According to ML-HSE06, Nb8Ni4Se3O21 (space group Pm) has an electronic dipole polarizability of 63.5 Å³ per formula unit.
At the ML-r²SCAN level, Nd3Tm3Sb10S24 (space group I41/a) shows an electronic dipole polarizability of 85 Å³ per formula unit.
According to ML-HSE06, Rb3V5O14 (space group P31m) has an electronic dipole polarizability of 37.8 Å³ per formula unit.
According to ML-r²SCAN, HgGa2SiAs4 (space group I-42m) has an electronic dipole polarizability of 35.5 Å³ per formula unit.
At the ML-HSE06 level, Sr4MnO6 (space group Pmmm) shows an electronic dipole polarizability of 19.8 Å³ per formula unit.
At the ML-r²SCAN+U and HSE06 level, Ca2LuWO6 (space group C2/m) shows an electronic dipole polarizability of 15.8 Å³ per formula unit.
At the ML-r²SCAN level, Ca3P4O13 (space group P-1) shows an electronic dipole polarizability of 21.3 Å³ per formula unit.
At the ML-r²SCAN and r²SCAN+rVV10 level, SrCd2ZnTe4 (space group I-4) shows an electronic dipole polarizability of 42.7 Å³ per formula unit.
At the ML-HSE06 level, Mg2ZrSnO6 (space group R3) shows an electronic dipole polarizability of 12.7 Å³ per formula unit.
According to ML-HSE06, SnTa2O6 (space group P21/m) has an electronic dipole polarizability of 16.4 Å³ per formula unit.
According to ML-HSE06, Ca3SnGeSe3S2 (space group R3m) has an electronic dipole polarizability of 41.7 Å³ per formula unit.
At the ML-HSE06 level, Ca2Sc3Nb3MoO17 (space group R3) shows an electronic dipole polarizability of 39.0 Å³ per formula unit.
At the ML-HSE06 level, Li2S3 (space group P21/m) shows an electronic dipole polarizability of 12.6 Å³ per formula unit.
According to ML-HSE06, Mg(GeO3)(O2) (space group P1) has an electronic dipole polarizability of 7.8 Å³ per formula unit.
According to ML-r²SCAN and r²SCAN+rVV10, TlAsS2 (space group R-3m) has an electronic dipole polarizability of 18.0 Å³ per formula unit.
At the ML-HSE06 level, KMo2O2Cl7 (space group C2/c) shows an electronic dipole polarizability of 27.7 Å³ per formula unit.
At the ML-HSE06 level, Sr4Sc6O19 (space group I23) shows an electronic dipole polarizability of 39.3 Å³ per formula unit.
At the ML-r²SCAN level, GaTaO4 (space group P2/c) shows an electronic dipole polarizability of 8.4 Å³ per formula unit.
According to ML-HSE06, RbCu2H3 (space group Cmcm) has an electronic dipole polarizability of 12.2 Å³ per formula unit.
At the ML-HSE06 level, LaSbO4 (space group P21/c) shows an electronic dipole polarizability of 9.8 Å³ per formula unit.
At the ML-r²SCAN and r²SCAN+rVV10 level, CsKLi3Cu3Se4 (space group P1) shows an electronic dipole polarizability of 34.5 Å³ per formula unit.
At the ML-r²SCAN level, Li3B6O10I (space group R3m) shows an electronic dipole polarizability of 18.5 Å³ per formula unit.
At the ML-r²SCAN level, Na3VO4 (space group Imm2) shows an electronic dipole polarizability of 9.6 Å³ per formula unit.
According to ML-r²SCAN, Cu2Al2TeS3 (space group C2) has an electronic dipole polarizability of 25.1 Å³ per formula unit.